# Machine-learning estimates for known or invented materials (not calculations)

ML-r2SCAN predicts that Ga4Fe3 (space group C2/m, No. 12) has a lowest Drude plasma frequency of 1.37 eV.
ML-r2SCAN predicts that Pt2ThB2N (space group I4/mmm, No. 139) has a lowest Drude plasma frequency of 4.64 eV.